Provenance: each value below was estimated by a machine-learned model emulating the named method, and none was calculated or measured. Some random noise has been added.

Within ML-r2SCAN, the interfacial segregation energy for the HfSi/SiGe(100) interface with the Au interstitial (remark: an idealized interface) comes to -2.3 eV.
We consider substitutional B on the Si site at the Si(111) face beneath a layer of Ni3Sn4 (remark: an idealized interface), for which the ML-r2SCAN solute segregation energy (energy with the dopant at its preferred interface site less that with it in the semiconductor) is about -0.4 eV.
If you need the neutral-interstitial binding energy for a single Mo interstitial trapped by a vacancy with four Zn on neighbouring lattice sites in diamond-cubic Ge (Fd-3m), ML-HSE06 gives about 2.38 eV.
This section concerns the Be_Si substitutional defect at the Si(110) face beneath a layer of WGe2 (remark: an idealized interface), whose interface segregation energy in ML-r2SCAN is about -1.25 eV.
System: the nearest-neighbour pair of the Y_Te substitutional defect and the Ti adatom in ML MoTe2 (remark: all defects neutral); functional: ML-HSE06; binding energy: about 0.7 eV.
ML-r2SCAN interfacial segregation energy for an interstitial Zr atom at the interface between ScGa2 and SiGe(100) (remark: an idealized interface): -2.1 eV.
With exchange and correlation described by ML-r2SCAN, the segregation energy per dopant atom for the a-AlO1.29N0.14/Si(100) heterointerface hosting interstitial Co (remark: an idealized interface; a learned potential made the glass) is -0.2 eV.
ML-HSE06 | a Ru-on-Ce substitution adjacent to an Ag-on-Ce substitution in ceria (cerium dioxide) (Fm-3m) | binding energy (positive if they attract) (between neutral defects) | about 0.2 eV
For an extra Zn atom between lattice sites at the buried interface of ZrSi-covered Si(110) (remark: an idealized interface), ML-r2SCAN gives the segregation energy (minimum dopant energy over interface sites minus its energy within the semiconductor) as -1.89 eV.
The short answer is that the ML-r2SCAN work of separation for W(110) in contact with rock salt-structured ZrN(001) across an interface containing an amount of N equivalent to 0.92 ML (remark: not checked against measurements) is 2.56 J/m^2.
Checked the ML-HSE06 complex binding energy (> 0 is attractive) for neutral defects for the (Sb(As) + Cl(As)) complex in cubic BAs and got 0.6 eV.
